Machine-learning estimates, not calculations

a lithium(111)/NdGa2(0001) junction was studied in ML-r2SCAN+rVV10, where its work of separation equals 1.95 J/m².
Within ML-r2SCAN+rVV10, a ruthenium aluminide (110)/Nb3Pt(110) junction is found to have a work of separation of 4.71 J/m².
a calcium metaantimonate (10-11)/SrZn2P2(0001) junction was studied in ML-r2SCAN+rVV10, where its work of separation equals 0.99 J/m².
Within ML-r2SCAN+rVV10, an Ag3Sn(021)/YCu5(10-10) junction is found to have a work of separation of 2.31 J/m².
P63mc CdSe(10-10) on Fm-3m Cs2PtCl6(100) was studied in ML-r2SCAN+rVV10, where its work of separation equals 0.19 J/m².
Pnma YF3(101) on P-3m1 Nd2O3(0001) was studied in ML-r2SCAN+rVV10, where its work of separation equals 1.06 J/m².
Pm-3m VRh3(110) on Fm-3m Rh(110) was studied in ML-r2SCAN+rVV10, where its work of separation equals 6.48 J/m².
Within ML-r2SCAN+rVV10, a thorium monotelluride (110)/palladium diantimonide (100) junction is found to have a work of separation of 1.67 J/m².